## GaAs/In0.125Al0.1875Ga0.6875As0.75Sb0.25 on GaAs(001)
ML-HSE06 + SOC results
remark: this method failed a lab check
electron barrier from GaAs into In0.125Al0.1875Ga0.6875As0.75Sb0.25: 0.11 eV

## In0.1875Ga0.8125As/MgSe on GaAs(001)
ML-HSE06 + SOC results
remark: this method failed a lab check
electron barrier from In0.1875Ga0.8125As into MgSe: 0.61 eV

## AlP/InAs on GaAs0.3125Sb0.6875(001)
ML-HSE06 + SOC results
remark: this method failed a lab check
electron barrier from AlP into InAs: -0.43 eV

## Si0.625Ge0.375/ZnSe on Si0.5Ge0.5(001)
ML-HSE06 + SOC results
remark: this method failed a lab check
electron barrier from Si0.625Ge0.375 into ZnSe: 0.23 eV

## In0.1875Ga0.8125As0.5625P0.4375/Ge (substrate: GaAs(001))
ML-HSE06 + SOC results
remark: this method failed a lab check
electron barrier from In0.1875Ga0.8125As0.5625P0.4375 into Ge: -0.07 eV

## Si0.3125Ge0.6875/Si0.46875Ge0.53125 (substrate: Ge(110))
ML-HSE06 + SOC results
remark: this method failed a lab check
electron barrier from Si0.3125Ge0.6875 into Si0.46875Ge0.53125: -0.09 eV

## In0.5625Ga0.4375As0.8125Sb0.1875/GaAs0.375Sb0.625 (substrate: GaSb(110))
ML-HSE06 + SOC results
remark: this method failed a lab check
electron barrier from In0.5625Ga0.4375As0.8125Sb0.1875 into GaAs0.375Sb0.625: 0.36 eV

## In0.5625Al0.4375As0.3125P0.6875/GaP0.0625Sb0.9375 on In0.625Al0.375As(001)
ML-HSE06 + SOC results
remark: this method failed a lab check
electron barrier from In0.5625Al0.4375As0.3125P0.6875 into GaP0.0625Sb0.9375: 0.15 eV

## AlAs/GaP0.8125Sb0.1875 on AlAs0.625P0.375(110)
ML-HSE06 + SOC results
remark: this method failed a lab check
electron barrier from AlAs into GaP0.8125Sb0.1875: 0.35 eV

## AlAs0.875P0.125/In0.3125Al0.6875As0.4375P0.5625 on Al0.625Ga0.375P(001)
ML-HSE06 + SOC results
remark: this method failed a lab check
electron barrier from AlAs0.875P0.125 into In0.3125Al0.6875As0.4375P0.5625: 0.02 eV

## GaAs0.25Sb0.75/Al0.4375Ga0.5625Sb (substrate: InP(001))
ML-HSE06 + SOC results
remark: this method failed a lab check
electron barrier from GaAs0.25Sb0.75 into Al0.4375Ga0.5625Sb: 0.24 eV

## In0.4375Ga0.5625As0.3125P0.6875/In0.1875Ga0.8125As0.3125P0.6875 (substrate: GaAs(001))
ML-HSE06 + SOC results
remark: this method failed a lab check
electron barrier from In0.4375Ga0.5625As0.3125P0.6875 into In0.1875Ga0.8125As0.3125P0.6875: 0.17 eV

## In0.75Ga0.25As/Cd0.6875Mg0.3125S (substrate: InP(001))
ML-HSE06 + SOC results
remark: this method failed a lab check
electron barrier from In0.75Ga0.25As into Cd0.6875Mg0.3125S: 0.52 eV

## InSb/MgTe (substrate: CdTe(001))
ML-HSE06 + SOC results
remark: this method failed a lab check
electron barrier from InSb into MgTe: 1.34 eV

## GaAs/GaAs0.4375Sb0.5625 on GaAs(001)
ML-HSE06 + SOC results
remark: this method failed a lab check
electron barrier from GaAs into GaAs0.4375Sb0.5625: 0.20 eV

## Si0.28125Ge0.71875/Si0.53125Ge0.46875 (substrate: Si0.75Ge0.25(110))
ML-HSE06 + SOC results
remark: this method failed a lab check
electron barrier from Si0.28125Ge0.71875 into Si0.53125Ge0.46875: -0.06 eV

## InAs0.75Sb0.25/InAs (substrate: Si0.75Ge0.25(110))
ML-HSE06 + SOC results
remark: this method failed a lab check
electron barrier from InAs0.75Sb0.25 into InAs: 0.08 eV

## In0.9375Al0.0625As0.875Sb0.125/Hg0.125Cd0.3125Mg0.5625Se on In0.25Al0.75As(110)
ML-HSE06 + SOC results
remark: this method failed a lab check
electron barrier from In0.9375Al0.0625As0.875Sb0.125 into Hg0.125Cd0.3125Mg0.5625Se: 0.33 eV

## AlP/In0.3125Al0.5Ga0.1875P (substrate: Al0.625Ga0.375P(110))
ML-HSE06 + SOC results
remark: this method failed a lab check
electron barrier from AlP into In0.3125Al0.5Ga0.1875P: 0.09 eV

## Al0.375Ga0.625Sb/Al0.9375Ga0.0625As0.25Sb0.75 (substrate: GaSb(001))
ML-HSE06 + SOC results
remark: this method failed a lab check
electron barrier from Al0.375Ga0.625Sb into Al0.9375Ga0.0625As0.25Sb0.75: -0.04 eV

## In0.375Al0.625As0.5625P0.4375/In0.25Al0.75As0.875Sb0.125 (substrate: GaAs(001))
ML-HSE06 + SOC results
remark: this method failed a lab check
electron barrier from In0.375Al0.625As0.5625P0.4375 into In0.25Al0.75As0.875Sb0.125: -0.05 eV

## Si0.03125Ge0.96875/Ge0.875Sn0.125 (substrate: Si(001))
ML-HSE06 + SOC results
remark: this method failed a lab check
electron barrier from Si0.03125Ge0.96875 into Ge0.875Sn0.125: -0.14 eV

## GaAs/In0.8125Ga0.1875As0.6875P0.3125 (substrate: InP(001))
ML-HSE06 + SOC results
remark: this method failed a lab check
electron barrier from GaAs into In0.8125Ga0.1875As0.6875P0.3125: -0.21 eV

## AlAs0.75P0.25/Ge (substrate: Si0.6875Ge0.3125(001))
ML-HSE06 + SOC results
remark: this method failed a lab check
electron barrier from AlAs0.75P0.25 into Ge: 0.31 eV

## GaAs0.1875Sb0.8125/In0.0625Al0.9375As0.5625Sb0.4375 (substrate: InP(110))
ML-HSE06 + SOC results
remark: this method failed a lab check
electron barrier from GaAs0.1875Sb0.8125 into In0.0625Al0.9375As0.5625Sb0.4375: 0.13 eV

## Si0.875Sn0.125/ZnSe on In0.5Ga0.5As(110)
ML-HSE06 + SOC results
remark: this method failed a lab check
electron barrier from Si0.875Sn0.125 into ZnSe: 0.19 eV

## MgS/In0.3125Al0.6875As0.5625Sb0.4375 (substrate: InP(001))
ML-HSE06 + SOC results
remark: this method failed a lab check
electron barrier from MgS into In0.3125Al0.6875As0.5625Sb0.4375: -0.08 eV

## GaSb/Zn0.6875Cd0.3125S0.3125Se0.6875 on InP(001)
ML-HSE06 + SOC results
remark: this method failed a lab check
electron barrier from GaSb into Zn0.6875Cd0.3125S0.3125Se0.6875: -0.49 eV

## In0.3125Al0.6875As/In0.5Al0.5As0.375P0.625 (substrate: In0.125Ga0.875As(001))
ML-HSE06 + SOC results
remark: this method failed a lab check
electron barrier from In0.3125Al0.6875As into In0.5Al0.5As0.375P0.625: -0.06 eV

## In0.6875Al0.3125As0.25P0.75/In0.4375Al0.5625As (substrate: InP(001))
ML-HSE06 + SOC results
remark: this method failed a lab check
electron barrier from In0.6875Al0.3125As0.25P0.75 into In0.4375Al0.5625As: 0.02 eV

## In0.0625Al0.9375As0.3125P0.6875/In0.625Ga0.375As0.125P0.875 (substrate: In0.25Al0.75As(001))
ML-HSE06 + SOC results
remark: this method failed a lab check
electron barrier from In0.0625Al0.9375As0.3125P0.6875 into In0.625Ga0.375As0.125P0.875: 0.03 eV

## In0.1875Al0.75Ga0.0625As0.1875P0.8125/In0.0625Al0.625Ga0.3125As0.8125Sb0.1875 (substrate: GaAs(110))
ML-HSE06 + SOC results
remark: this method failed a lab check
electron barrier from In0.1875Al0.75Ga0.0625As0.1875P0.8125 into In0.0625Al0.625Ga0.3125As0.8125Sb0.1875: 0.13 eV